Surrogate-model predictions

| formula | space group | method | remark | result |
|---|---|---|---|---|
| orthorhombic Ga<sub>2</sub>Ti | Cmcm | ML-HSEsol | - | enthalpy of formation -0.48 eV atom⁻¹ |
| CrN(100) covered by HoTe(100) | - | ML-r²SCAN+rVV10 | this method failed a lab check | interfacial work of separation 1.25 J m⁻² |
| tetragonal Ga<sub>2</sub>MgY<sub>2</sub>(100) surface | P4/mbm | ML-DFT-PBEsol | - | electron work function 3.72 eV |
| Ge<sub>53</sub>In<sub>15</sub>Te<sub>32</sub> glass | - | ML-r²SCAN+rVV10 | a learned potential made the glass | formation energy 0.02 eV atom⁻¹ |
| Si<sub>0.8</sub>B<sub>0.11</sub>Mg<sub>0.09</sub>O<sub>1.855</sub> glass | - | ML-r²SCAN+rVV10 | a learned potential made the glass | Young's modulus of elasticity 63 GPa |
| Sr<sub>x</sub>Pb<sub>1−x</sub>TiO<sub>3</sub> (x = 0.5)–SrSnO<sub>3</sub> heterointerface on BiScO<sub>3</sub>(001) | - | an ML model of a dielectric-dependent hybrid + spin-orbit coupling | this method failed a lab check | barrier height for holes going from Sr<sub>0.5</sub>Pb<sub>0.5</sub>TiO<sub>3</sub> to SrSnO<sub>3</sub> 1.66 eV |
| trigonal Bi<sub>3</sub>CdCo<sub>2</sub>Nb | P3m1 | ML-r²SCAN+rVV10 | - | estimated bandgap energy 0.00 eV |
| Ca<sub>3</sub>PN(110) covered by Sr<sub>3</sub>Sn<sub>2</sub>O<sub>7</sub>(100) | - | ML-r²SCAN+rVV10 | this method failed a lab check | interfacial work of separation 1.12 J m⁻² |